All results below come from a machine-learned surrogate that estimates what the named method would give; none is a calculation or measurement. Some random noise has been added.

Using ML-predicted r²SCAN+rVV10, we find that the relaxed work of separation (impurity left on the energetically preferred surface) for an interface holding 10.6 atoms/nm² of C between Pd(001) and X2 oxyorthosilicate-type Y2SiO5(-111) (remark: this method failed a lab check: a work of adhesion's change between two substrates) is about 0.7 J/m^2.
For an As_O-Te_O pair in hafnon (HfSiO4), the ML-predicted hybrid DFT (HSE06) E_bind for neutral defects (positive if bound) is 1.1 eV.
Note on the O interstitial at the interface between PdSi (MnP type) and Ge(100) (remark: an idealized interface): solute segregation energy (energy with the dopant at its preferred interface site less that with it in the semiconductor) with ML-predicted DFT (r2SCAN) is -0.71 eV.
According to ML-predicted DFT (r2SCAN), the relaxed interfacial work of separation for the interface between Rh(111) and delafossite-type PdCoO2(01-12) containing 11.6 atoms/nm² of Cr (remark: not checked against measurements) equals 3.5 J/m^2.
In this work, the binding energy of the complex (neutral defects, positive if bound) for a titanium monovacancy next to a carbon-on-strontium substitution in antiferrodistortive strontium titanium oxide at the ML-predicted hybrid DFT (HSE06) level is 7.2 eV.
The predicted work of separation (relaxed, with the impurity staying on whichever surface gives the lower energy) for a layer of Nb(110) on a substrate of ZrO2(100) (polar orthorhombic hafnia type) with 1.3e15 O atoms per square centimetre sandwiched between them (remark: not checked against measurements), using ML-predicted DFT (r2SCAN), is 1.13 J/m^2.
Note on the interface between Bi(0001) and MnP-type NiSi(210) containing 8.6 S atoms per square nanometre (remark: this method has passed no lab check, and failed one on pairs that react): relaxed separation energy per unit area with ML-predicted r²SCAN+rVV10 is 0.67 J/m^2.
According to ML-predicted DFT (r2SCAN), the segregation energy (negative when the best interface site is more stable than a site inside the semiconductor) for Be at a site normally held by Si where ScRh meets Si(100) (remark: an idealized interface) equals -1.48 eV.
Here the binding energy E$_{b}$ (positive = bound) for neutral defects for a defect pair of substitutional Si on the S site and the Zr interstitial (Si$_{S}$–Zr$_{i}$) in 2H-molybdenum(IV) sulfide (P6$_{3}$/mmc) is given by ML-predicted hybrid DFT (HSE06) as 1.9 eV.
If you need the binding energy of the complex (neutral defects, positive if bound) for Y_Si-Ruᵢ in zincblende SiGe (ordered alloy structure), ML-predicted hybrid DFT (HSE06) gives 1.9 eV.
[ML-predicted hybrid DFT (HSE06)] The binding energy Eb for neutral defects (> 0 is attractive) for a F–Zn defect pair (F(O)–Zn(i)) in rutile titanium dioxide is about -0.21 eV.
For a system consisting of a layer of CuAu(101) on a substrate of tugarinovite-type MoO2(-101) with a sheet density of 6.5e14 C atoms per cm² sandwiched between them (remark: this method has passed no lab check, and failed one on pairs that react), the ML-predicted r²SCAN+rVV10 film-substrate work of separation (including relaxation, with the impurity remaining on the surface where it is more stable) is 1.13 J/m^2.
